At the ML-r2SCAN+rVV10 with HSE06 band edges level, sulfur on the tellurium site in monoclinic PdTeS3 (C2/m) (remark: further charges may be stable) shows a (+/0) defect level above the top of the valence band of 0.25 eV.

According to an ML model of the study of adsorption in HSE06+D4 (starting from r2SCAN's structures), a (100)-oriented monoclinic Ba12Hg2ZrAs8Se4 surface (P2) has an energy of adsorption of oxygen from D4-corrected HSE06 of 0.10 eV.

At the ML-r²SCAN level, orthorhombic NaCaAlSi2O7 (Cmm2) (at 300 K) shows an isotopically pure κ_ph of 2.24 W/(m·K).

According to ML-r2SCAN+rVV10, layered boron nitride-type BN(0001) covered by Hf(0001) (remark: this method failed a lab check) has a work of separation W_sep of 0.86 J/m².

According to ML-r²SCAN, Al7ZnNi4Ag (P3m1) has a ħω_p of 5.50 eV.

At the ML-r²SCAN level, a (100)-oriented orthorhombic BaCa2In2Ge surface (Cmcm) shows a surface energy γ of 0.68 J/m².

According to ML-r²SCAN, tetragonal LiAl2SbTe2 (I-4m2) has a bulk modulus B_0 of 38.3 GPa.

According to ML-r2SCAN+rVV10 with HSE06 band edges, TiO2-terminated SrTiO3(001) covered by Ir(111) has a Φ_Bn of 0.64 eV.